Read every value below as a machine-learned estimate of what the stated method would give, not as a calculation or measurement. Some random noise has been added.

If you need the dopant segregation energy for an interface between Co and Si(001) containing an interstitial B atom (remark: an idealized interface), surrogate r2SCAN gives about -4.1 eV.
Based on surrogate HSE06, the pair binding energy (neutral charge states, negative if unbound) for the first-neighbour pair formed by B at a site normally held by W and a vacant W site in monolayer WSe2 is estimated at 1.2 eV.
Note that the surrogate r2SCAN work of separation for the Bi(0001)/ZrO2(001) (baddeleyite structure) interface after the addition of 1.3e15 O atoms per square centimetre (remark: not checked against measurements) is 0.1 J/m².
The surrogate r2SCAN number for the bulk-to-interface segregation energy of the Ru_i defect at the PtSn/Si(110) interface (remark: an idealized interface) is about -1.8 eV.
Method: surrogate HSE06; property: binding energy (separated minus paired, all defects neutral); structure: zinc-blende ZnTe with substitutional Sc on the Zn site sitting right next to a single Si atom replacing Te; value: about 1.6 eV.
Next is the interface between Ga(010) and BeO(11-20) (wurtzite structure) containing H at a dose of 1.2e15 cm^-2 (remark: not checked against measurements), where surrogate r2SCAN puts the relaxed work of separation at 0.1 J/m².
When Cu at an interstitial site captured by an empty Ge lattice site in germanium is treated with surrogate HSE06, the binding energy (energy released when two neutral defects form a neutral pair) is about 3.03 eV.
